compound  theory  remark  threshold voltage shift ΔV_th [V]
amorphous SiO2/HfO2 gate stack with 50% Ta–50% Sm oxide dipole layer  ML-DFT-r2SCAN  a learned potential made the glass; this method failed a lab check; the HfO2 is largely crystalline  -0.245
amorphous SiO2/HfO2 gate stack with 75% La–25% Eu oxide dipole layer  ML-DFT-r2SCAN  a learned potential made the glass; this method failed a lab check; the HfO2 is largely crystalline  -0.597
amorphous SiO2/HfO2 gate stack with 50% Mg–50% Sc oxide dipole layer  ML-DFT-r2SCAN  a learned potential made the glass; this method failed a lab check; the HfO2 is largely crystalline  -0.256
amorphous SiO2/HfO2 gate stack with 50% Ce–50% Ti oxide dipole layer  ML-DFT-r2SCAN  a learned potential made the glass; this method failed a lab check; the HfO2 is largely crystalline  -0.388
amorphous SiO2/HfO2 gate stack with 75% B–25% U oxide dipole layer  ML-DFT-r2SCAN  a learned potential made the glass; this method failed a lab check; the HfO2 is largely crystalline  -0.265
amorphous SiO2/HfO2 with an oxide layer of 75% Pb and 25% Ca  ML-DFT-r2SCAN  a learned potential made the glass; this method failed a lab check; the HfO2 is largely crystalline  -0.913
amorphous SiO2/HfO2 gate stack with 75% Yb–25% V oxide dipole layer  ML-DFT-r2SCAN  a learned potential made the glass; this method failed a lab check; the HfO2 is largely crystalline  -0.156
amorphous SiO2/HfO2 with an oxide layer of 50% Sr and 50% Y  ML-DFT-r2SCAN  a learned potential made the glass; this method failed a lab check; the HfO2 is largely crystalline  -0.839
amorphous SiO2/HfO2 gate stack with 50% Be–50% Tm oxide dipole layer  ML-DFT-r2SCAN  a learned potential made the glass; this method failed a lab check; the HfO2 is largely crystalline  -0.133
(La,Lu)O_x-inserted amorphous SiO2/HfO2 at a cation dose of 3.6×10¹⁴ cm⁻² (50% La, 50% Lu)  ML-DFT-r2SCAN  a learned potential made the glass; this method failed a lab check; the HfO2 is largely crystalline  -0.449
amorphous SiO2/HfO2 gate stack with 75% Rb–25% Sc oxide dipole layer  ML-DFT-r2SCAN  a learned potential made the glass; this method failed a lab check; the HfO2 is largely crystalline  -1.669
amorphous SiO2/HfO2 gate stack with 75% Ga–25% Na oxide dipole layer  ML-DFT-r2SCAN  a learned potential made the glass; this method failed a lab check; the HfO2 is largely crystalline  -0.476
amorphous SiO2/HfO2 gate stack with 75% Ba–25% Zr oxide dipole layer  ML-DFT-r2SCAN  a learned potential made the glass; this method failed a lab check; the HfO2 is largely crystalline  -1.134
amorphous SiO2/HfO2 gate stack with 50% Be–50% Ta oxide dipole layer  ML-DFT-r2SCAN  a learned potential made the glass; this method failed a lab check; the HfO2 is largely crystalline  0.017
amorphous SiO2/HfO2 gate stack with 75% Pb–25% La oxide dipole layer  ML-DFT-r2SCAN  a learned potential made the glass; this method failed a lab check; the HfO2 is largely crystalline  -0.849
amorphous SiO2/HfO2 gate stack with 75% Bi–25% Ge oxide dipole layer  ML-DFT-r2SCAN  a learned potential made the glass; this method failed a lab check; the HfO2 is largely crystalline  -0.615
amorphous SiO2/HfO2 gate stack with 50% Ca–50% Ta oxide dipole layer  ML-DFT-r2SCAN  a learned potential made the glass; this method failed a lab check; the HfO2 is largely crystalline  -0.472
amorphous SiO2/HfO2 with an oxide layer of 50% Ba and 50% Gd  ML-DFT-r2SCAN  a learned potential made the glass; this method failed a lab check; the HfO2 is largely crystalline  -0.970
amorphous SiO2/HfO2 gate stack with 50% Ra–50% V oxide dipole layer  ML-DFT-r2SCAN  a learned potential made the glass; this method failed a lab check; the HfO2 is largely crystalline  -0.764
amorphous SiO2/HfO2 with an oxide layer of 75% La and 25% Sm  ML-DFT-r2SCAN  a learned potential made the glass; this method failed a lab check; the HfO2 is largely crystalline  -0.613
amorphous SiO2/HfO2 gate stack with 75% In–25% Sc oxide dipole layer  ML-DFT-r2SCAN  a learned potential made the glass; this method failed a lab check; the HfO2 is largely crystalline  -0.135
amorphous SiO2/HfO2 with an oxide layer of 75% Gd and 25% Te  ML-DFT-r2SCAN  a learned potential made the glass; this method failed a lab check; the HfO2 is largely crystalline  -0.466
amorphous SiO2/HfO2 gate stack with 50% Ag–50% Ge oxide dipole layer  ML-DFT-r2SCAN  a learned potential made the glass; this method failed a lab check; the HfO2 is largely crystalline  -0.710
amorphous SiO2/HfO2 gate stack with 50% Be–50% Ga oxide dipole layer  ML-DFT-r2SCAN  a learned potential made the glass; this method failed a lab check; the HfO2 is largely crystalline  0.127
(Yb,Zr)O_x-inserted amorphous SiO2/HfO2 at a cation dose of 3.6×10¹⁴ cm⁻² (50% Yb, 50% Zr)  ML-DFT-r2SCAN  a learned potential made the glass; this method failed a lab check; the HfO2 is largely crystalline  -0.148
amorphous SiO2/HfO2 with an oxide layer of 50% Sm and 50% Tm, at 10.9×10¹⁴ cations/cm²  ML-DFT-r2SCAN  a learned potential made the glass; this method failed a lab check; the HfO2 is largely crystalline  -0.375
(Ca,Sc)O_x-inserted amorphous SiO2/HfO2 at a cation dose of 3.6×10¹⁴ cm⁻² (50% Ca, 50% Sc)  ML-DFT-r2SCAN  a learned potential made the glass; this method failed a lab check; the HfO2 is largely crystalline  -0.524
a-SiO2/molybdenum oxide/a-HfO2 heterostructure  ML-DFT-r2SCAN  a learned potential made the glass; this method failed a lab check; the HfO2 is largely crystalline  -0.245
amorphous SiO2/HfO2 gate stack with 50% Mo–50% Ta oxide dipole layer  ML-DFT-r2SCAN  a learned potential made the glass; this method failed a lab check; the HfO2 is largely crystalline  -0.286
amorphous SiO2/HfO2 with an oxide layer of 50% Ce and 50% La  ML-DFT-r2SCAN  a learned potential made the glass; this method failed a lab check; the HfO2 is largely crystalline  -0.541
amorphous SiO2/HfO2 gate stack with 75% Nd–25% Th oxide dipole layer  ML-DFT-r2SCAN  a learned potential made the glass; this method failed a lab check; the HfO2 is largely crystalline  -0.516
amorphous SiO2/HfO2 gate stack with 50% Al–50% U oxide dipole layer  ML-DFT-r2SCAN  a learned potential made the glass; this method failed a lab check; the HfO2 is largely crystalline  -0.010